According to ML-r2SCAN meta-GGA, the (001) face of Y-Hf-Zr-Ni compound Y3Hf9ZrNi3 (I4mm, tetragonal) has a work function of 3.07 eV.